ML estimates for known or invented materials.

Task: estimate the ML-hybrid DFT (HSE06) result for the Se vacancy (V_Se) in Y₂Se₂Te [I4/mmm] (remark: further charges may be stable).
Answer: transition level above valence band (+1/0) 1.17 eV

Task: estimate the ML-r2SCAN with HSE06 band edges result for a Mg substitutional on Cu (Mg_Cu) in CuGaO₂ [R3̄m] (remark: further charges may be stable).
Answer: transition level above valence band (+1/0) 2.28 eV

Q: What does ML-DD-RSH-CAM give for Se on Ir's site in Sn3Ir2Se3 [R-3] (remark: further charges may be stable)?
A: The transition level above valence band (+1/0) is 0.48 eV.

Task: estimate the ML-r2SCAN+rVV10 with HSE06 band edges result for a Ge substitutional on Se (Ge_Se) in Rb₂Se₂ [P6̄2m] (remark: further charges may be stable).
Answer: transition level above valence band (+1/0) 0.80 eV

Task: estimate the ML-r2SCAN with HSE06 band edges result for a Sb substitutional on Ge (Sb_Ge) in Sr₇GeN₆ [Pbcn] (remark: further charges may be stable).
Answer: transition level above valence band (+1/0) 2.18 eV

Task: estimate the ML-r2SCAN with HSE06 band edges result for a Sn substitutional on In (Sn_In) in Sr₂In₂O₅ [C2/m] (remark: further charges may be stable).
Answer: transition level above valence band (+1/0) 3.02 eV

Task: estimate the ML-DD-RSH-CAM result for a Sn substitutional on In (Sn_In) in InGaNi₂₄Ag₂O₂₅ [P3̄m1] (remark: further charges may be stable).
Answer: transition level above valence band (+1/0) 2.27 eV

Task: estimate the ML-r2SCAN with HSE06 band edges result for a Si substitutional on N (Si_N) in NdWN₃ [Pna2₁] (remark: further charges may be stable; 4f levels left out).
Answer: transition level above valence band (+1/0) 1.46 eV